Surrogate-model predictions

Compound, Method, Remark, Work of separation [J m⁻²]
Y3Ge5(001) on a Cu3Au(110) substrate, ML-r2SCAN+rVV10, -, 2.39
cubic GeTe(100) on an AgIn5Se8(001) substrate, ML-r2SCAN+rVV10, -, 0.43
Ir4Si5(001) on a Rb2PtCl6(111) substrate, ML-r2SCAN+rVV10, this method failed a lab check: work of separation, 1.16
In6S7(101) on a CaMg2As2(0001) substrate, ML-r2SCAN+rVV10, -, 0.68
YB4(001) on a Pt(111) substrate, ML-r2SCAN+rVV10, -, 4.37
YGe3(001) on a WTe2(001) substrate, ML-r2SCAN+rVV10, -, 0.49
Cu3Ge(001) on a Cu(100) substrate, ML-r2SCAN+rVV10, -, 2.93
SrCaGe(100) on a CdCl2(0001) substrate, ML-r2SCAN+rVV10, -, 0.41
Ag(111) on a Mg2Sn(111) substrate, ML-r2SCAN+rVV10, this method failed a lab check: work of separation, 1.27
Zr(0001)/B-terminated aluminium diboride-type TaB2(0001) stack, ML-r2SCAN+rVV10, "this method has passed no lab check, and failed one on pairs that react", 6.55
polar orthorhombic ZrO2(100) on a KI(100) substrate, ML-r2SCAN+rVV10, -, 0.45
Mg(0001) on an Ac(110) substrate, ML-r2SCAN+rVV10, -, 1.27
HoS(100) on a Gd3BiO3(100) substrate, ML-r2SCAN+rVV10, this method failed a lab check: work of separation, 1.53
CuAl2(101) on a ZnAs(010) substrate, ML-r2SCAN+rVV10, this method failed a lab check: work of separation, 1.46
TiAl3(101) on a Fe2O3(01-12) substrate, ML-r2SCAN+rVV10, this method failed a lab check: work of separation, 3.03
AuSn(10-10) on an Y2BiO2(103) substrate, ML-r2SCAN+rVV10, -, 0.89
La(111) on NbN(001) (rock salt structure), ML-r2SCAN+rVV10, "this method has passed no lab check, and failed one on pairs that react", 2.32
ScNi2(110) on an As2Se3(010) substrate, ML-r2SCAN+rVV10, this method failed a lab check: work of separation, 2.48
MgGeO3(110) on a Ba2ZnO3(001) substrate, ML-r2SCAN+rVV10, -, 1.34
LaCuOS(001) on a BaO2(001) substrate, ML-r2SCAN+rVV10, -, 1.08
ZrC(100) on a Pd(100) substrate, ML-r2SCAN+rVV10, -, 3.19
P4/nmm InBi(001) on Pnma ScAlO3(100), ML-r2SCAN+rVV10, this method failed a lab check: work of separation, 0.45
Ni2In3(10-10) on a MgSe(100) substrate, ML-r2SCAN+rVV10, this method failed a lab check: work of separation, 0.73
ZrSi2(001) on a Ba3SnO(110) substrate, ML-r2SCAN+rVV10, -, 1.21